Surrogate-model predictions

Task: estimate the ML-estimated r²SCAN+rVV10 result for V₂AlC(10-10) grown on TiRu(100).
Answer: work of separation 3 J/m²

Task: estimate the ML-estimated r²SCAN+rVV10 result for Ta₃Al₂C(110) grown on Rh(111).
Answer: work of separation 5.4 J/m²

Task: estimate the ML-estimated r²SCAN+rVV10 result for TiAl₃(101) grown on CaH₂(100) (remark: this method failed a lab check: work of separation).
Answer: work of separation 1.7 J/m²

Q: What does ML-estimated r²SCAN+rVV10 give for Co₂B(211) grown on LiPd(10-10)?
A: The work of separation is 3.5 J/m².

Task: estimate the ML-estimated r²SCAN+rVV10 result for Pm-3m HfRu(110) on Fm-3m SnTe(111) (remark: this method failed a lab check: work of separation).
Answer: work of separation 2 J/m²

Task: estimate the ML-estimated r²SCAN+rVV10 result for VIr₃(100) grown on BaCu₂O₂(001) (remark: this method failed a lab check: work of separation).
Answer: work of separation 2.1 J/m²

Task: estimate the ML-estimated r²SCAN+rVV10 result for FePt(001) grown on LaRh(010).
Answer: work of separation 2.7 J/m²

Task: estimate the ML-estimated r²SCAN+rVV10 result for Cr₃C₂(100) grown on cubic ZnS(110) (remark: this method failed a lab check: work of separation).
Answer: work of separation 2.3 J/m²

Q: What does ML-estimated r²SCAN+rVV10 give for Cmcm YGe3(010) on P63/m Nb3Te4(10-10)?
A: The work of separation is 1.5 J/m².

Q: What does ML-estimated r²SCAN+rVV10 give for AlPO₄(10−12) covered by Co(0001) (remark: this method failed a lab check: a work of adhesion's change between two substrates)?
A: The work of separation is 1.1 J/m².

Task: estimate the ML-estimated r²SCAN+rVV10 result for R-3c LaAlO3(10-14) on I4/mmm CsAuCl3(112).
Answer: work of separation 0.7 J/m²

Task: estimate the ML-estimated r²SCAN+rVV10 result for I-42d CdSnP2(100) on F-43m BeTe(110).
Answer: work of separation 0.5 J/m²

Task: estimate the ML-estimated r²SCAN+rVV10 result for P42/mnm RuO2(101) on C2/m Sr2Ru3O10(10-1).
Answer: work of separation 1.6 J/m²

Task: estimate the ML-estimated r²SCAN+rVV10 result for SrSn₂As₂(0001) grown on ZnAs(001) (remark: this method failed a lab check: work of separation).
Answer: work of separation 0.5 J/m²

Q: What does ML-estimated r²SCAN+rVV10 give for HfTe₃(001) grown on CuGaO₂(01-12) (remark: this method failed a lab check: work of separation)?
A: The work of separation is 0.5 J/m².

Q: What does ML-estimated r²SCAN+rVV10 give for Zr₃Te(110) grown on HoRh(110)?
A: The work of separation is 3.1 J/m².

Q: What does ML-estimated r²SCAN+rVV10 give for Ni₃C(11-23) grown on Ta₂Si(101)?
A: The work of separation is 4.8 J/m².

Q: What does ML-estimated r²SCAN+rVV10 give for baddeleyite-type HfO₂(−111) covered by Al(001) (remark: this method failed a lab check: a work of adhesion's change between two substrates)?
A: The work of separation is 1.2 J/m².

Q: What does ML-estimated r²SCAN+rVV10 give for NdSe(100) grown on BeO(10-10) (remark: this method failed a lab check: work of separation)?
A: The work of separation is 1.2 J/m².

Task: estimate the ML-estimated r²SCAN+rVV10 result for P-3m1 CaMg2As2(0001) on Pmc21 AlGaN2(100) [wurtzite (11-20)].
Answer: work of separation 1.6 J/m²

Q: What does ML-estimated r²SCAN+rVV10 give for Sn(110) grown on LuS(100)?
A: The work of separation is 1.2 J/m².

Q: What does ML-estimated r²SCAN+rVV10 give for Cu(110) grown on Co₂Si(100)?
A: The work of separation is 4.3 J/m².

Q: What does ML-estimated r²SCAN+rVV10 give for Pt₂Si(100) grown on LiI(100) (remark: this method failed a lab check: work of separation)?
A: The work of separation is 0.6 J/m².

Q: What does ML-estimated r²SCAN+rVV10 give for P6222 NbGe2(10-10) on Im-3m Nb(100)?
A: The work of separation is 4.1 J/m².